crystal & symmetry & theory & remark & result \\
\hline
SnSi2Te6 & P3 & ML-r2SCAN+rVV10 & without LO-TO splitting & highest Γ-point phonon frequency 422 cm-1 \\
Co$_3$SiZr$_2$ & No. 194 & ML-r2SCAN, from the Fermi surface & - & average plasma frequency 2.99 eV \\
AlEuInO$_7$Sb & No. 15 & ML-HSE06 & - & optical permittivity ε$_{opt}$ 3.79 \\
orthorhombic CsSi$_3$BP$_4$ & #57 & ML-r2SCAN & - & modulus of rigidity (G) 18.4 GPa \\
Sr0.5Pb0.5Zr0.25Sn0.75O3/La0.5Bi0.5In0.5Lu0.5O3 on Sr0.5Pb0.5Sn0.75Ti0.25O3(001) & - & an ML model of a dielectric-dependent hybrid + SOC & this method failed a lab check & VBM of the first layer relative to the second layer -0.32 eV \\
LiI·H$_2$O & No. 63 & ML-r2SCAN & - & modulus of rigidity (G) 10.9 GPa \\
Na4Sc5Zr10N20 & C2/m & ML-PBEsol & - & formation enthalpy -1.58 eV atom⁻¹ \\
CuPd(110) on LaPO4(010) (monazite structure) & - & ML-r2SCAN+rVV10 with HSE06 band edges & - & electron injection barrier 3.98 eV \\